Estimated by a model fitted to DFT

Calculations on the ZrPtGe(001)/hexagonal ZnS(0001)A interface with ML-estimated r²SCAN+rVV10 (remark: this method failed a lab check: work of separation) yield a work of separation of 1.9 J/m².
Calculations on the Ir(110)/Sb2S3(100) interface with ML-estimated r²SCAN+rVV10 (remark: this method failed a lab check: work of separation) yield a work of separation of 2.6 J/m².
Calculations on the Pd(100)/ZnSnF6(11-20) interface with ML-estimated r²SCAN+rVV10 (remark: this method failed a lab check: work of separation) yield a work of separation of 0.7 J/m².
With ML-estimated r²SCAN+rVV10, we obtain for the cubic CdSe(111)A/Cr2O3(0001) interface a work of separation of 0.8 J/m².
Calculations on the Ag2O(110)/CdF2(110) interface with ML-estimated r²SCAN+rVV10 yield a work of separation of 1.1 J/m².
With ML-estimated r²SCAN+rVV10, we obtain for the Pt3Sn(111)/Ta-terminated tungsten carbide-type TaN(0001) interface (remark: this method has passed no lab check, and failed one on pairs that react) a work of separation of 5.5 J/m².
With ML-estimated r²SCAN+rVV10, we obtain for the CoPt(100)/monoclinic MoO2(010) interface a work of separation of 1.9 J/m².
Calculations on Fm-3m Cu(110) on Pm-3m VRh3(111) with ML-estimated r²SCAN+rVV10 yield a work of separation of 3.6 J/m².
With ML-estimated r²SCAN+rVV10, we obtain for the Na(110)/PbWO4(101) interface (remark: this method failed a lab check: a work of adhesion's change between two substrates) a work of separation of 0.8 J/m².
Calculations on the TaRu(110)/AlB2(0001) interface with ML-estimated r²SCAN+rVV10 yield a work of separation of 4.5 J/m².
With ML-estimated r²SCAN+rVV10, we obtain for Pm-3m HfRu(111) on P6422 TaSi2(10-11) a work of separation of 5 J/m².
With ML-estimated r²SCAN+rVV10, we obtain for the CuAl2(110)/BaGeO3(001) interface (remark: this method failed a lab check: work of separation) a work of separation of 1 J/m².